Compound & Symmetry & Functional & Shear modulus [GPa] \\
\hline
intermetallic Ba$_4$HfAl$_3$ & Pmm2 & ML-DFT (r2SCAN) & 11.0 \\
cobalt diselenide & Pbcn & ML-r2SCAN+rVV10 & 59 \\
GaMnYSrO$_6$ & P2$_1$ & ML-r2SCAN+U & 97 \\
KH$_2$As$_3$O$_9$ & P1 & ML-r2SCAN+rVV10 & 19.6 \\